{"compound": "Zr6Ga6Si4Pt5", "space_group": "P-4m2", "method": "ML-r²SCAN", "ΔEf [eV per atom]": -0.92}